Learned estimates of DFT results for materials that may not exist (not simulated directly):

[ML-r²SCAN] Sr₃F₄ (space group P6₃/m) (remark: without LO-TO splitting): ω_max(Γ) = 309 cm^-1
[ML-r²SCAN] Ag5PSe4F2 (space group Amm2): hole effective mass mp* = 0.88 mₑ
[ML-r²SCAN] AlZn₃Ca₂ (space group Fmmm): bulk modulus B0 = 46.7 GPa
[ML-r²SCAN] Be₄Pd₅P (space group Cmmm): estimated bandgap = 0.00 eV
[ML-r2SCAN+rVV10] Pb(111) on S-ended Ti2SC(0001) (211 MAX structure) (remark: this method failed a lab check): ideal work of separation = 1.03 J m-2
[ML-r²SCAN] AuRh₆Sn₄Zn₂Nb₃ (space group R-3m): plasma energy = 2.50 eV
[ML-r2SCAN+rVV10] amorphous Zr41Hf30La29 oxide (remark: a learned potential made the glass): ΔEf = -3.74 eV/atom
[ML-HSE06] Au₆Sr₂Ge₃ (space group Pmmm): estimated bandgap = 0.00 eV
[ML-r2SCAN+rVV10 with HSE06 band edges] Al3Sc(111) on Ta2O5(111) (B-type pentoxide structure): Ec − EF at the interface = 0.61 eV
[ML-HSE06] Ba₄SnN₄ (space group Pnma): estimated bandgap = 1.84 eV
[ML-r²SCAN] Bi₃Pd₂ (space group R-3), neutral V(Pd) defect, Pd-rich: formation energy E_f = 0.75 eV
[ML-r2SCAN+rVV10] BeHgSe₂ (space group P-4m2) (remark: without LO-TO splitting): ω_max(Γ) = 485 cm^-1
[ML-r²SCAN] NiCdGd₂O₆ (space group P2₁/c): hole effective mass mp* = 2.49 mₑ
[ML-r²SCAN] Sr₃PN (space group Pnma): high-frequency relative permittivity = 6.81
[ML-r2SCAN+U] MnZnO₂ (space group Pna2₁): hole effective mass mp* = 3.5 mₑ
[ML-DD-RSH-CAM] Zn₂MgN₂ (space group P-3m1), Hᵢ defect (remark: further charges may be stable): donor level (+1/0) above Ev = 1.64 eV